# A fitted model's guesses for real and hypothetical materials (not calculations)

amorphous Hf0.5Sc0.5O1.27N0.32 on Ge | ML-r2SCAN with hybrid band edges (remark: a learned potential made the glass; this method failed a lab check) | electron barrier from Ge into Hf₀.₅Sc₀.₅O₁.₂₇N₀.₃₂: 2.20 eV
Mg₄NBi (I4̄2d) | ML-r2SCAN meta-GGA | Drude plasma frequency: 3.02 eV
BiSc₆Se₃ (0 0 1) surface (P2₁/m) | ML-r2SCAN meta-GGA | specific surface energy: 0.79 J/m2
molybdenum(IV) telluride (P6₃/mmc), native molybdenum interstitial | ML-HSE06 hybrid DFT (remark: further charges may be stable) | transition level ε(0/1-) measured from the VBM: 1.04 eV
NaBi(SO4)2 (Pna21), at 300 K | ML-r2SCAN meta-GGA | κ_L (isotopically pure): 0.81 W/(m·K)
Y₄In₇Co₂Cu₂Ni₃ (Cm) | ML-r2SCAN meta-GGA | predicted electronic band gap: 0.00 eV
NaLiBi₂Se₄ (R3̄m), at 300 K | ML-r2SCAN+rVV10 | κ_L (isotopically pure): 1.20 W/(m·K)
HfNb₃O₆ (R3̄), vacancy-mediated niobium self-diffusion, ion charge: 2, path: the easiest | ML-r2SCAN on a learned potential's paths | migration barrier: 2.35 eV
In₀.₅₆₂₅Al₀.₄₃₇₅As₀.₈₇₅Sb₀.₁₂₅–In₀.₇₅Al₀.₂₅P heterointerface, (001) orientation, at the in-plane lattice constant of GaSb | ML-HSE06+SOC (remark: this method failed a lab check) | hole barrier from In₀.₅₆₂₅Al₀.₄₃₇₅As₀.₈₇₅Sb₀.₁₂₅ into In₀.₇₅Al₀.₂₅P: 0.27 eV
crystalline Zr3NbN4 on amorphous ZrO2 | ML-r2SCAN meta-GGA (remark: a learned potential made the glass; this method failed a lab check) | WF_eff: 3.48 eV
melt-quenched amorphous Ga₁₅Si₄₀Se₁₂S₃₃ (at.%) | ML-r2SCAN+rVV10 (remark: a learned potential made the glass) | density: 2.97 g cm⁻³
β-Al₁.₂₅Ga₀.₇₅O₃–β-Al₁.₂₅In₀.₂₅Ga₀.₅O₃ heterointerface, (001) orientation, at the in-plane lattice constant of β-Ga₂O₃ | an ML model of a dielectric-dependent hybrid+SOC (remark: this method failed a lab check) | hole barrier from β-Al₁.₂₅Ga₀.₇₅O₃ into β-Al₁.₂₅In₀.₂₅Ga₀.₅O₃: 0.02 eV
InAl₂V₃O₁₂ (1 1 0) surface (I4̄) | ML-r2SCAN meta-GGA | ionization potential: 8.29 eV
Tl₃ScS₃ (P2₁/m) | ML-r2SCAN meta-GGA | ε_∞: 8.4
melt-quenched amorphous Ge₁₆Te₁₄S₇₀ (at.%) | ML-r2SCAN+rVV10 (remark: a learned potential made the glass) | density: 3.01 g cm⁻³
KPuNiSbF9 (Ama2) | ML-r2SCAN+U+rVV10 | modulus of rigidity (G): 22.3 GPa